Estimated by a model fitted to DFT

[estimated HSE06] 2H-AlN, O on N's site next to interstitial K: binding energy evaluated at the conduction band's bottom = 1.26 eV
[ML-HSE06] BN [F-43m], Mg on the B site paired with a vacancy on the N site: Fermi-level-dependent binding energy at mid-gap = 3.03 eV
[surrogate HSE06] bixbyite In2O3, nearest-neighbour configuration of a single Sc atom replacing In and Si occupying one In site (remark: shallow levels aren't counted): (+2/+1) level measured from the valence band maximum = 0.52 eV
[ML-HSE06] quartz (SiO2) [P3221], As at a Si site paired with a Na_i interstitial (remark: shallow levels aren't counted): energy of the 0/-2 transition above the valence band top = 7.19 eV
[ML-predicted HSE06] bixbyite Sc2O3, Al_Sc-Cl_i pair: fixed-charge binding energy for Al_Sc(+1) + Cl_i(+1) → Al_Sc–Cl_i(+2) = 0.76 eV
[surrogate HSE06] InGaZnO4 [P2/m], Ge substituting for In in the first coordination shell of Li substituting for Zn, an ordered alloy: equilibrium binding energy at the valence band's top = -0.07 eV
[ML-estimated HSE06] zircon (ZrSiO4), Ga on Si's site next to interstitial H (remark: shallow levels aren't counted): energy of the +1/0 transition above the valence band top = 0.32 eV
[ML-HSE06] tetragonal rutile SnO2, 1NN complex of the N_i defect with interstitial Cl (remark: shallow levels aren't counted): depth of the +1/0 level below the CBM = 1.11 eV
[estimated r2SCAN] ZrN [Fm-3m], vacancy-assisted Be on N sites (with V_N), rock-salt: migration energy = 3.68 eV
[ML-predicted HSE06] bulk 2H-WS2, Fe-on-W substitution immediately neighbouring F at a site normally held by S (remark: shallow levels aren't counted): +1/-1 level, VBM-referenced = 0.29 eV
[surrogate HSE06] cubic CaF2, nearest-neighbor pair of Mg at a Ca site and Al substituting for Ca: complex binding energy, Al_Ca(+1) + Mg_Ca(0) → Al_Ca–Mg_Ca(+1) = 0.25 eV
[ML-HSE06] diamond cubic Si [Fd-3m], extra, interstitial hydrogen atom paired with a lithium interstitial: pair binding energy for a Fermi level at the conduction band's bottom = 1.09 eV
[surrogate HSE06] cubic diamond (C), nearest-neighbour configuration of N occupying one C site and a single F interstitial (remark: shallow levels aren't counted): (0/-1) level measured from the valence band maximum = 4.62 eV
[estimated HSE06] corundum (Al2O3), P_Al-Fe_i complex: energy released by the reaction P_Al(+2) + Fe_i(+1) → P_Al–Fe_i(+3) = -0.6 eV
[ML-HSE06] 3C-GaP, substitutional Be on the Ga sublattice paired with interstitial Ni: complex binding energy with E_F at the valence band's top = 1.11 eV
[ML-r2SCAN] ZnTe, +2 state of Te-site C with an adjacent Te vacancy, zinc-blende: migration barrier = 1.63 eV
[ML-predicted HSE06] zinc-blende GaAs [F-43m], nearest-neighbor pair of an O_i interstitial and O at an As site (remark: shallow levels aren't counted): ε(+1/-1) above the valence band maximum = 0.95 eV
[surrogate r2SCAN] HfO2, substitutional C on the Hf sublattice diffusing with a Hf vacancy [-4], monoclinic: migration barrier = 3.51 eV
[surrogate HSE06] bulk 2H-MoS2, Sr on Mo's site next to Ti on Mo's site: charge-neutral pair binding energy = 0.98 eV
[surrogate r2SCAN] ZrO2, As_int, q = +3, monoclinic: rate-limiting migration barrier = 3.05 eV
[ML-HSE06] hexagonal La2O3, W_La-V_O pair: binding energy (positive if they attract) (W_La(+1) + v_O(+1) → W_La–v_O(+2)) = 0.33 eV
[ML-estimated HSE06] HfZrO4 [Pc], N_O-Zn_Hf pair, an ordered alloy: charge-conserving binding energy for N_O(+4) + Zn_Hf(-1) → N_O–Zn_Hf(+3) = 3.62 eV
[surrogate HSE06] quartz-type GeO2, first-neighbour pair formed by Ge at an interstitial site and the C-on-Ge substitution (remark: shallow levels aren't counted): ε(0/-2) − E_V = 5.39 eV
[ML-HSE06] 3C-SiC, nearest-neighbor pair of scandium replacing a silicon atom and silver substituting for silicon: binding energy (attraction positive) for Ag_Si(+1) + Sc_Si(0) → Ag_Si–Sc_Si(+1) = 0.2 eV